Estimated by a model fitted to DFT

ML-estimated hybrid DFT (HSE06) run on wurtzite gallium nitride (P63mc), As_N–Fe_i pair (remark: shallow levels aren't counted) finished: E(2+/+) - E_VBM = 1.12 eV
ML-predicted hybrid DFT (HSE06) run on beta-Si3N4 (P63/m), Br on N's site next to interstitial O (remark: shallow levels aren't counted) finished: E(0/2-) - E_VBM = 4.61 eV
ML-predicted hybrid DFT (HSE06) run on monoclinic ZrO2 (P21/c), Sc on Zr's site next to W on Zr's site finished: binding energy of the complex (positive = bound) for (Sc_Zr-W_Zr)^{-} from Sc_Zr^{-} + W_Zr^{0} = 0.08 eV
estimated hybrid DFT (HSE06) run on rutile titanium dioxide (P42/mnm), Be_Ti–Mg_Ti pair (remark: shallow levels aren't counted) finished: E_CBM - E(2-/4-) = 2.47 eV
estimated hybrid DFT (HSE06) run on θ-alumina, Ru_i diffusion, 2+ charge state finished: migration barrier = 1.42 eV
ML-predicted hybrid DFT (HSE06) run on periclase (magnesium oxide), Ga_O–Li_i pair finished: binding energy of the complex (positive = bound) for (Ga_O-Li_i)^{0} from Ga_O^{-} + Li_i^{+} = 0.82 eV
ML-predicted hybrid DFT (HSE06) run on diamond-cubic Ge (Fd-3m), interstitial Cl next to interstitial O finished: binding energy of the complex (positive = bound) for Fermi energy at the valence band edge = 0.62 eV
estimated hybrid DFT (HSE06) run on rutile tin dioxide, interstitial vanadium diffusion, 2+ charge state finished: migration barrier = 1.17 eV
surrogate hybrid DFT (HSE06) run on rutile GeO2 (P42/mnm), Sn on Ge's site next to interstitial vanadium (V, which isn't a vacancy) finished: binding energy of the complex (positive = bound) for (Sn_Ge-vanadium_i)^{2+} from Sn_Ge^{0} + vanadium_i^{2+} = 0.09 eV
estimated hybrid DFT (HSE06) run on h-boron nitride, Ga_B–Sn_B pair finished: binding energy of the complex (positive = bound) for (Ga_B-Sn_B)^{+} from Ga_B^{0} + Sn_B^{+} = -0.08 eV
surrogate hybrid DFT (HSE06) run on zircon-type hafnium silicate, Al_Hf–V_Si pair finished: binding energy of the complex (positive = bound) for neutral pair from neutral constituents = 1.13 eV
surrogate hybrid DFT (HSE06) run on zinc blende ZnSe, V_Zn-mediated Zr_Zn diffusion, 2- charge state finished: migration barrier = 1.73 eV